ML estimates

formula	space group	system	method	remark	result
monolayer SnSe2 on Pd(100)	-	-	ML-r²SCAN+rVV10 with HSE06 band edges	this method failed a lab check	n-SBH 0.1 eV
triclinic Ga1 Gd1 O13 Ti3 V3	P1	-	ML-HSE06	-	electronic dielectric constant 5.7
tetragonal P1 Te3 Y4	I4/mmm	-	ML-r²SCAN+rVV10	-	E_f -1.7 eV per atom
a-Si0.69P0.31O2.155	-	-	ML-r²SCAN with HSE06's shift	a learned potential made the glass; this method failed a lab check	predicted Tauc band gap 7.8 eV
triclinic Bi2 Cu1 Pd1	P-1	-	ML-r2SCAN	-	rigidity modulus 19 GPa
interface of InAsP (P content 68.75%) with ZnSTe (Te content 50%), strained to GaAs (001)	-	-	ML-HSE06 + SOC	this method failed a lab check	VBO (InAs0.3125P0.6875 relative to ZnS0.5Te0.5) 0.3 eV
cubic F3 Mg1 Rb1	Pm-3m	-	ML-r2SCAN	-	electron effective mass 0.5 m₀
orthorhombic Fe7 S12 V3	Pnma	(Fe_S + S_Fe) defect complex, charge: 0	ML-r2SCAN	-	energy cost of swapping two nearby atoms 4.1 eV
orthorhombic Co1 Pt5 Rh6	Immm	-	ML-r2SCAN	-	plasma frequency 5.1 eV
tetragonal Mo1 V1(110) slab	P4/mmm	-	ML-RPBE	-	CO adsorption energy (RPBE) -1.9 eV
Ag	Fm-3m	dilute S solute	ML-r2SCAN	-	ΔH_sol (elemental solute reference) 0.4 eV
BiOF (001) [P4/nmm]/NiPS3 (001) [C2/m]	-	-	ML-r²SCAN+rVV10 with HSE06 band edges	-	VBO (BiOF relative to NiPS3) -0.7 eV